Properties predicted by machine learning for known or invented materials (not calculations).

According to ML-r²SCAN+rVV10 with HSE06 band edges, Cd(0001)/Zr-terminated SrZrO₃(010) (orthorhombic perovskite structure) has a Schottky barrier to the conduction band of 1.80 eV.

At the ML-r2SCAN meta-GGA level, the (111) cubic TiWTc₂ surface in Fm-3m, No. 225 shows a surface energy γ of 3.52 J m⁻².

At the ML-r²SCAN+rVV10 level, a-Hf₀.₆Zr₀.₃₂Y₀.₀₈O₀.₇₈₄N₀.₇₈₄ (remark: a learned potential made the glass) shows a ΔE_form of -2.69 eV/atom.

According to ML-r2SCAN meta-GGA, ScIr on GaN(000-1) has an energy per unit interface area of 1.39 J m⁻².